According to ML-r2SCAN, a Nb₃Ba/ZrO₂ gate stack (remark: a learned potential made the glass) has an unrelaxed work of adhesion of 2.4 J/m^2.
At the ML-r2SCAN level, a Rh₃Zr/SiO₂ gate stack (remark: a learned potential made the glass) shows an unrelaxed work of adhesion of 1.2 J/m^2.
According to ML-r2SCAN, crystalline PbZrC2 on amorphous HfSiO4 with 4.5 O/nm² between them (remark: a learned potential made the glass) has an unrelaxed work of adhesion of 1.7 J/m^2.
At the ML-r2SCAN level, a Pt₃Ba/ZrO₂ gate stack (remark: a learned potential made the glass) shows an unrelaxed work of adhesion of 1.7 J/m^2.
According to ML-r2SCAN, CdRu on amorphous HfO2 (remark: a learned potential made the glass) has an unrelaxed work of adhesion of 0.6 J/m^2.
At the ML-r2SCAN level, a Hf₃Be/HfO₂ gate stack (remark: a learned potential made the glass) shows an unrelaxed work of adhesion of 3.9 J/m^2.
According to ML-r2SCAN, Ta3Mn on amorphous SiO2 (remark: a learned potential made the glass) has an unrelaxed work of adhesion of 2.3 J/m^2.
At the ML-r2SCAN level, largely disordered Sn3Ni on amorphous ZrO2 (remark: a learned potential made the glass) shows an unrelaxed work of adhesion of 0.5 J/m^2.
According to ML-r2SCAN, a W₃Au/ZrO₂ gate stack (remark: a learned potential made the glass) has an unrelaxed work of adhesion of 2.0 J/m^2.
According to ML-r2SCAN, crystalline Rh3Ru on amorphous ZrO2 with 4.5 O/nm² between them (remark: a learned potential made the glass) has an unrelaxed work of adhesion of 1.8 J/m^2.
At the ML-r2SCAN level, crystalline WZrC2 on amorphous HfO2 (remark: a learned potential made the glass) shows an unrelaxed work of adhesion of 1.9 J/m^2.
At the ML-r2SCAN level, a crystalline Cr₃Rh/Al₂O₃ gate stack (remark: a learned potential made the glass) shows an unrelaxed work of adhesion of 2.6 J/m^2.
According to ML-r2SCAN, a BeTa/ZrO₂ gate stack (remark: a learned potential made the glass) has an unrelaxed work of adhesion of 3.6 J/m^2.
At the ML-r2SCAN level, a CuZr/Al₂O₃ gate stack (remark: a learned potential made the glass) shows an unrelaxed work of adhesion of 2.9 J/m^2.
According to ML-r2SCAN, a crystalline BaWC₂/ZrO₂ gate stack, with 4.5 interfacial O atoms per nm² (remark: a learned potential made the glass) has an unrelaxed work of adhesion of 2.9 J/m^2.
According to ML-r2SCAN, PtZn on amorphous Al2O3 (remark: a learned potential made the glass) has an unrelaxed work of adhesion of 1.3 J/m^2.
According to ML-r2SCAN, a crystalline Nb₃W/HfSiO₄ gate stack (remark: a learned potential made the glass) has an unrelaxed work of adhesion of 2.2 J/m^2.
According to ML-r2SCAN, Cu3V on amorphous SiO2 (remark: a learned potential made the glass) has an unrelaxed work of adhesion of 0.5 J/m^2.
According to ML-r2SCAN, a crystalline VN/Al₂O₃ gate stack (remark: a learned potential made the glass) has an unrelaxed work of adhesion of 1.3 J/m^2.
According to ML-r2SCAN, a Ru₃Tl/ZrO₂ gate stack, with 7 interfacial O atoms per nm² (remark: a learned potential made the glass) has an unrelaxed work of adhesion of 2.1 J/m^2.
At the ML-r2SCAN level, a Ru₃Ta/SiO₂ gate stack (remark: a learned potential made the glass) shows an unrelaxed work of adhesion of 1.2 J/m^2.
According to ML-r2SCAN, a crystalline BiZrN₂/HfO₂ gate stack, with 4.5 interfacial O atoms per nm² (remark: a learned potential made the glass) has an unrelaxed work of adhesion of 3.7 J/m^2.
At the ML-r2SCAN level, a crystalline Mo₃WC₄/HfO₂ gate stack (remark: a learned potential made the glass) shows an unrelaxed work of adhesion of 1.4 J/m^2.
According to ML-r2SCAN, a Zn₃Al/SiO₂ gate stack (remark: a learned potential made the glass) has an unrelaxed work of adhesion of 0.3 J/m^2.